According to an ML model of a dielectric-dependent hybrid + SOC, the β-In0.25Ga1.75O3/β-Al1.25In0.5Ga0.25O3 interface grown on β-Al0.5Ga1.5O3(−201) (remark: this method failed a lab check) has an electron barrier from the first layer into the second of 0.64 eV.
According to an ML model of a dielectric-dependent hybrid + SOC, the lead metastannate/Ca0.5Pb0.5Sn0.5Ti0.5O3 interface grown on AgSbO3(001) (remark: this method failed a lab check) has an electron barrier from the first layer into the second of 0.83 eV.
At the ML model of a dielectric-dependent hybrid + SOC level, the K0.5Na0.5TaO3/Sr0.5Pb0.5TiO3 interface grown on SrTiO3(001) (remark: this method failed a lab check) shows an electron barrier from the first layer into the second of -0.15 eV.
At the ML model of a dielectric-dependent hybrid + SOC level, the β-Al0.5In0.25Ga1.25O3/β-Al0.75Ga1.25O3 interface grown on β-Al0.25In0.25Ga1.5O3(010) (remark: this method failed a lab check) shows an electron barrier from the first layer into the second of 0.50 eV.
According to an ML model of a dielectric-dependent hybrid + SOC, the LaGa0.75Sc0.25O3/Ba0.5Pb0.5Hf0.25Ti0.75O3 interface grown on Sr0.5Ca0.5TiO3(001) (remark: this method failed a lab check) has an electron barrier from the first layer into the second of -3.09 eV.
According to an ML model of a dielectric-dependent hybrid + SOC, β-Al0.25Ga1.75O3/β-Al0.25In0.5Ga1.25O3 on β-Al1.25Ga0.75O3(−201) (remark: this method failed a lab check) has an electron barrier from the first layer into the second of -0.37 eV.
According to an ML model of a dielectric-dependent hybrid + SOC, the SrZr0.25Sn0.75O3/lead hafnate interface grown on KTaO3(001) (remark: this method failed a lab check) has an electron barrier from the first layer into the second of -1.14 eV.
At the ML model of a dielectric-dependent hybrid + SOC level, the β-Ga2O3/β-Al0.25Ga1.75O3 interface grown on β-Ga2O3(010) (remark: this method failed a lab check) shows an electron barrier from the first layer into the second of 0.24 eV.